Machine-learning estimates, not calculations

- B2 YbIn(100)/cubic LaNi2(100) stack: ML-estimated r2SCAN+rVV10 interface separation energy 2.7 J m-2